Estimates, from a fitted model

For each compound: ML-estimated thermal conductivity λ [W/mK]; ML-estimated modulus of compression [GPa]; ML-estimated formation enthalpy [eV per atom]; ML-estimated Hill shear modulus [gigapascals]; ML-estimated polycrystalline Young's modulus [GPa]
Cu3W2H2O10 [P2_1/c] is 2.8 77 -1.53 38.8 100
cesium sodium titanium oxide Cs2NaTiO6 is 1.0 41.5 -1.88 20.0 51
rubidium silver bismuth bromide Rb2AgBiBr6 is 0.37 23.4 -1.22 8.2 22
intermetallic BaCa2Bi2 is 2.2 28.7 -1.06 17.9 44
KTbTe4 is 1.1 30.3 -1.06 16.3 40
Ag3SnPt7 is 42 197 -0.14 58 160
erbium molybdenum boride Er0.33Mo0.67B2 is 33 245 -0.58 186 450
intermetallic LiMgHg is 59 38.9 -0.34 18.9 47